ML-r2SCAN meta-GGA predicts that niobium trialuminide(001) (C2/c) has a meta-GGA (r2SCAN) adsorption energy for *H of -0.45 eV.
ML-r2SCAN with HSE06 band edges gives a calcium vacancy in Ca2Si7O16 (P-4b2) (remark: further charges may be stable) a transition level ε(1+/0) measured from the VBM of 0.70 eV.
ML-r2SCAN meta-GGA predicts that Au5Al3(221) (Cmmm) has a work function of 4.78 eV.
ML-r2SCAN meta-GGA gives Si6Sn2N(11-21) (P-3m1) a surface energy per unit area of 0.92 J/m².
ML-HSE06 hybrid DFT predicts that C22H22N4 (P-1) has an estimated band-gap energy of 3.34 eV.
ML-r2SCAN meta-GGA predicts that KCuHfSeS2 (Cmcm) has a G of 26.5 GPa.
ML-HSE06 with spin–orbit coupling gives an InxGa1−xN (x = 0.125)/ZnO heterostructure, strained to GaN (10−10) (remark: this method failed a lab check) a conduction band offset E_c(ZnO) − E_c(In0.125Ga0.875N) of -0.03 eV.
ML-r2SCAN+rVV10 predicts that C15H11N3O3 (Cc) has an effective mass of a hole (m*_h) of 9.1 m₀.
ML-r2SCAN meta-GGA predicts that Cu2MnGeSe4 (Pmn21) (remark: without LO-TO splitting) has a highest Γ-point phonon frequency of 268 cm-1.
ML-HSE06 hybrid DFT gives Ti4H4Li2N6 (Pbcn) an estimated band-gap energy of 1.76 eV.
ML-HSE06 hybrid DFT predicts that Sc2Ag2BiS3 (C2/m) has an estimated band-gap energy of 0.00 eV.
ML-r2SCAN with HSE06 band edges gives an ErAu2/GaAs(001) Schottky contact (remark: this method failed a lab check; 4f levels left out) a Schottky barrier Φ_n of 0.31 eV.
ML-r2SCAN+rVV10 predicts that amorphous Si55N26H12C7 at 2.416 g/cm³ (remark: a learned potential made the glass) has an energy of formation of -0.33 eV per atom.
ML-r2SCAN+rVV10 predicts that BL AgInP2Se6 (remark: this method failed a lab check) has a work of adhesion (W_ad) of 0.266 J/m².
ML-r2SCAN+rVV10 predicts that R-3m Bi(0001) on Pmc21 ScAlN2(010) [wurtzite (10-10)] (remark: this method failed a lab check) has an ideal work of separation (W_sep) of 0.83 J/m².
ML-r2SCAN+rVV10 with HSE06 band edges gives a ReO3-type ScF3(110)/cubic PbS(110) heterostructure a valence band offset E_v(ScF3) − E_v(PbS) of -5.77 eV.
ML-r2SCAN+rVV10 gives tetragonal MgAs4(100)/body-centered cubic Li(110) (remark: this method failed a lab check) an ideal work of separation (W_sep) of 1.45 J/m².
ML-r2SCAN on a learned potential's paths predicts that migration of the hydrogen interstitial in Pr(HF)(InF4)2F (P2_1/m) (ion charge: 1, path: the easiest) has a migration barrier E_m of 0.53 eV.
ML-r2SCAN meta-GGA predicts that a HfZn2/c-BN(001) Schottky contact has an interfacial energy σ of 2.92 J/m².
ML-HSE06 with spin–orbit coupling predicts that In0.0625Al0.9375N/In0.0625Al0.0625Ga0.875N on In0.125Al0.875N(0001) (remark: this method failed a lab check) has a valence band offset E_v(In0.0625Al0.9375N) − E_v(In0.0625Al0.0625Ga0.875N) of -0.67 eV.
ML-r2SCAN meta-GGA predicts that Na3Al4PO9F2 (P6_3mc) has a static relative permittivity of 7.3.
ML-r2SCAN meta-GGA predicts that nickel bismuthide (P6_3/mmc) has a room-temperature resistivity of 10.2 micro-ohm cm.
ML-r2SCAN+rVV10 predicts that monolayer ZrS2/Mo(110) has a work of adhesion W_adh for rigid separation of 2.50 J/m².
ML-r2SCAN+rVV10 gives Zn4SiS6 (Cc) a G of 32.6 GPa.
ML-r2SCAN meta-GGA predicts that a neutral Bi vacancy in Bi2HgZn2 (P63/mmc) (Bi-rich) has an energy of formation of 0.75 eV.
ML-HSE06 with spin-orbit coupling where it matters, averaged at 300 K, over all directions predicts that In3SbS3 (C2/c) has an average hole effective mass (HSE06) of 0.56 m₀.
an ML model of a dielectric-dependent hybrid with spin–orbit coupling predicts that a β-Al0.25In0.25Ga1.5O3/β-Al0.75In0.5Ga0.75O3 heterostructure, strained to β-Al0.75Ga1.25O3 (010) (remark: this method failed a lab check) has a conduction band offset E_c(β-Al0.75In0.5Ga0.75O3) − E_c(β-Al0.25In0.25Ga1.5O3) of -0.07 eV.
ML-r2SCAN meta-GGA predicts that Al2O3–SiO2–Y2O3 glass (44.3 mol% Al2O3, 47.3 mol% SiO2, 8.4 mol% Y2O3) (remark: a learned potential made the glass) has a ΔE_f of -3.14 eV per atom.
ML-HSE06 hybrid DFT predicts that a vanadium atom occupying a zinc lattice site in Zn3BeSe4 (I-42m) (remark: further charges may be stable) has a transition level ε(1+/0) measured from the VBM of 1.26 eV.
ML-r2SCAN+rVV10 with HSE06 band edges gives a cubic GaAs(110)/cubic K2SiF6(111) heterostructure a valence band offset E_v(GaAs) − E_v(K2SiF6) of 4.44 eV.
an ML model of a dielectric-dependent hybrid with spin–orbit coupling predicts that a β-(InxGa1−x)2O3 (x = 0.25)/β-(AlxGa1−x)2O3 (x = 0.125) heterostructure, strained to β-Ga2O3 (010) (remark: this method failed a lab check) has a valence band offset E_v(β-In0.5Ga1.5O3) − E_v(β-Al0.25Ga1.75O3) of 0.02 eV.
ML-r2SCAN meta-GGA predicts that Be4GaSi2Sn2BN10 (C222) has a G of 144 GPa.